Sr$_{3}$Pt$_{4}$Ga$_{7}$ [C2/m, No. 12] by ML-r2SCAN meta-GGA => rms Fermi velocity 5.37 ×10⁵ m/s
CaBeSe$_{2}$ [I4/mmm, No. 139] by ML-HSE06 hybrid DFT => estimated least direct gap 2.53 eV